Surrogate-model predictions

[ML-estimated HSE06] alpha-Al2O3 (R-3c), As_Al substitutional defect immediately neighbouring a single Li atom replacing Al: binding energy in the neutral charge state = 7.07 eV
[estimated HSE06] diamond cubic Si (Fd-3m), Sb_Si substitutional defect as a nearest neighbour of Nb substituting for Si: binding energy (positive if they attract) (Fermi level at the valence band's top) = -0.25 eV
[surrogate HSE06] 4H-SiC, Te-on-C substitution in the first coordination shell of a single F atom replacing C: binding energy, neutral complex from neutral partners = 1.87 eV
[estimated HSE06] wurtzite GaN, Be_i-Mn_i complex: binding energy (positive if they attract) (Be_i(+2) + Mn_i(+2) → Be_i–Mn_i(+4)) = -1.38 eV